Estimates, from a fitted model

# ML-estimated band gap [eV]; ML-estimated low-frequency dielectric constant; ML-estimated thermal conductivity [W/(m K)]; ML-estimated atomic volume Ω [Å³/atom]
Cs3Sb0.4Bi1.6Cl9 is 2.95, 11.1, 0.30, 33
Tl2Ge3S6 is 2.25, 18.9, 0.9, 25
Fe0.06Sn0.94S0.81 is 0.91, 31.5, 1.0, 24
Zn4SnSe6 is 1.85, 10.4, 2.3, 24
Rb3N is 1.06, 8.3, 1.3, 44
YbP2BiO8 is 3.50, 13.0, 2.7, 12.9
Na0.88Ga0.815Ge0.17S1.5O0.5 is 3.47, 8.3, 1.4, 21
CuH6C3N2Br2Cl2O is 2.41, 4.28, 1.5, 14.2
BaYSiAg3Se6 is 1.79, 13.2, 0.32, 25
Sm3Cr(SeO)3 is 1.03, 18.9, 1.9, 18.3
CsZn2BCl2O3 is 6.34, 4.86, 2.0, 22
Na8MnFe14Se26 is 0.65, 12.6, 2.1, 24
K0.03Na0.97AuI4O12 is 2.64, 9.7, 1.1, 15.6
BaSn0.2IBr0.8 [Pnma] is 3.12, 10.4, 0.43, 39
Ca5Si2As6 is 1.22, 16.0, 2.0, 24
Ag3NbS3.81Se0.19 is 2.33, 5.9, 0.79, 25
Zn0.7Cu0.3TiO3 is 2.50, 28.0, 2.8, 10.5
Ba2CdO3 is 3.18, 21.7, 1.5, 18.2
La3MoO6Br3 is 3.12, 16.2, 1.5, 17.8
ZnTe0.9Se0.1 [F-43m] is 2.19, 10.1, 5.8, 28
Nb3.16O11Rb2Ta0.84 is 3.52, 41.3, 1.3, 15.2
AlAs0.1P0.9 is 2.33, 10.0, 26, 21
In0.57Al0.43Tb2S4Cl is 2.63, 14.4, 0.9, 22
RbYGeS4 is 3.19, 10.2, 1.3, 26
Al0.3TeSi0.7 is 1.42, 12.0, 3.1, 29
Cd0.96Zn0.04Te is 1.52, 10.2, 3.4, 33
MnBaS2O6 [Pnma] is 4.71, 9.1, 1.6, 14.5
Hf0.3Sn0.7O2 is 4.31, 14.8, 28, 11.9
Rb2Sn3Te8Zn is 1.14, 11.5, 0.51, 37
CuH6Br2N2 is 2.70, 5.6, 1.2, 12.5
Cd0.2Ga0.8Sb0.79Te0.21 is 0.78, 15.2, 4.9, 29
Sb2S1.22Se1.78 is 1.31, 83, 1.0, 26